compound & space group & system & method & remark & result \\
\hline
O in the Ag matrix (T = 800 K) & - & - & ML-r2SCAN & - & free energy of segregation to grain boundaries -0.3 eV \\
HfSc5 & #12 & - & ML-r2SCAN & - & energy of formation 0.1 eV per atom \\
film of NaCl-type NdN (100) on tetragonal BiOI (001) & - & - & ML-r2SCAN+rVV10 with HSE06 band edges & 4f levels left out & valence offset (film less substrate) 2.3 eV \\
NbLaBa2O6 & #12 & neutral Nb-site vacancy, Nb-rich conditions & ML-r2SCAN & - & defect formation energy 15.8 eV \\
interface between ZrMo2 and AlGaN2 (0001) & - & - & ML-r2SCAN & - & interface energy -0.8 J/m² \\
KTa0.25Sb0.75O3/PbTi0.25Ge0.75O3 heterojunction grown on PrScO3(001) & - & - & an ML model of a dielectric-dependent hybrid + spin-orbit coupling & this method failed a lab check & electron barrier from the first layer into the second 0.9 eV \\
AlAs0.5625Sb0.4375/In0.375Al0.625P heterojunction grown on InP(110) & - & - & ML-HSE06 + spin-orbit coupling & this method failed a lab check & electron barrier from the first layer into the second -0.3 eV \\
1L-HfS2 in contact with Ru (11-20) & - & - & ML-r2SCAN+rVV10 with HSE06 band edges & this method failed a lab check & electron barrier 0.6 eV \\
1L-MoSSe (S side down) in contact with Nb2CS2 & - & - & ML-r2SCAN+rVV10 with HSE06 band edges & this method failed a lab check & electron barrier 1.2 eV \\
Ag3Sc2Sb3 & #44 & - & ML-r2SCAN+rVV10 & - & estimated band gap 0.0 eV \\
ordered Ta0.5Nb0.5Ni7 & #123 & - & ML-r2SCAN & - & shear modulus 93 GPa \\
InZnSnOx glass (In:Zn:Sn = 41:30:29) & - & - & ML-r2SCAN & a learned potential made the glass & static dielectric constant 15 \\